Within ML-r²SCAN+rVV10, the (H₃O)ZnCl₃(1 0 1) surface (Pnma) (from the bulk band edges) is found to have an ionization energy of 7.92 eV. Within ML-r²SCAN+rVV10, the Al₂GeS(1 0 1) surface (I-42d) (from the bulk band edges) is found to have an ionization energy of 5.20 eV. the Cs(NH₃)₂NH₂(1 1 0) surface (C222₁) (from the bulk band edges) was studied in ML-r²SCAN+rVV10, where its ionization energy equals 3.66 eV. The (101) surface of Li2NH (Pnma) (from the bulk band edges) was studied in ML-DFT (r2SCAN), where its ionization energy equals 3.25 eV. the Sr₃Ga₃N₅(1 0 0) surface (C2/c) (from the bulk band edges) was studied in ML-hybrid DFT (HSE06), where its ionization energy equals 2.99 eV. Within ML-hybrid DFT (HSE06), the BaSrSnTe₄(1 1 0) surface (Ama2) (from the bulk band edges) is found to have an ionization energy of 5.93 eV. Within ML-DFT (r2SCAN), the Sr₃Si₄P₆(0 0 1) surface (P2₁/m) (from the bulk band edges) is found to have an ionization energy of 4.63 eV. the Cr₂GeO₄(1 0 3) surface (Fddd) (from the bulk band edges) was studied in ML-hybrid DFT (HSE06), where its ionization energy equals 6.24 eV. the Cs₆LiTl₅Sn₇(0 1 0) surface (Cm) (from the bulk band edges) was studied in ML-hybrid DFT (HSE06), where its ionization energy equals 2.99 eV. the TiVO₄(1 1 0) surface (C2/m) (from the bulk band edges) was studied in ML-hybrid DFT (HSE06), where its ionization energy equals 7.01 eV. Within ML-hybrid DFT (HSE06), the BiO₂(1 0 0) surface (C2/c) (from the bulk band edges) is found to have an ionization energy of 6.28 eV. the Mg₂TaN₃(1 0 0) surface (Cmc2₁) (from the bulk band edges) was studied in ML-hybrid DFT (HSE06), where its ionization energy equals 5.31 eV.